## Nb6WMo5 (Immm), diffusion of interstitial W, path: the easiest
ML-r²SCAN on a learned potential's paths results
E_mig: 0.48 eV

## Ru (P6_3/mmc), isolated Ge solute atom
ML-r²SCAN results
solution energy referenced to the solute's elemental chemical potential: 0.22 eV

## V2Te3I4 (P-3m1)
ML-r²SCAN+rVV10 results
remark: without LO-TO splitting
maximum zone-center phonon frequency (no LO-TO splitting): 246 cm-1

## Y3GaN (Pm-3m)
ML-r²SCAN results
formation enthalpy: -1.14 eV atom⁻¹

## junction between AlSb and MgS (substrate: CdTe(001))
ML-HSE06 + spin-orbit coupling results
remark: this method failed a lab check
conduction band discontinuity ΔE_c (positive if higher in MgS): -0.23 eV

## Ir3AsP (I4/mmm)
ML-r²SCAN results
formation enthalpy: -0.27 eV atom⁻¹

## SrMoO4(112) covered by Na4OI2(001)
ML-r²SCAN+rVV10 with HSE06 band edges results
valence band discontinuity ΔE_v (positive if higher in Na4OI2): 2.70 eV

## Ir(111) on VSi-ended V3Si(001) (A15 structure)
ML-r²SCAN+rVV10 results
remark: this method failed a lab check
interfacial work of separation: 5.37 J/m^2

## RbTaWO6 (Pnma)
ML-r²SCAN results
m_e*: 1.27 m0

## BeTiN2 (Pnnm)
ML-r²SCANh results
remark: without LO-TO splitting
maximum zone-center phonon frequency (no LO-TO splitting): 869 cm-1

## KMgB4(0001) surface (P6/mmm)
ML-r²SCAN results
E_vac − E_F: 2.43 eV

## Na3BO3 (P2_1/c), calculated at 300 K
ML-r²SCAN results
lattice thermal conductivity without isotope scattering: 2.00 W m-1 K-1

## melt-quenched amorphous GaGeTeSe (atomic ratio Ga:Ge:Te:Se = 28:26:5:41)
ML-r²SCAN+rVV10 results
remark: a learned potential made the glass
E-modulus: 43.8 GPa

## Zr2Co(20-1) surface (C2/m)
ML-r²SCAN results
surface energy γ: 1.68 J/m^2

## β-In0.25Ga1.75O3/β-AlGaO3 on β-Al0.75Ga1.25O3(001)
an ML model of a dielectric-dependent hybrid + spin-orbit coupling results
remark: this method failed a lab check
conduction band discontinuity ΔE_c (positive if higher in β-AlGaO3): 1.18 eV

## Ba2MgWO6(100) covered by Sb2Se3(100)
ML-r²SCAN+rVV10 with HSE06 band edges results
valence band discontinuity ΔE_v (positive if higher in Sb2Se3): 1.85 eV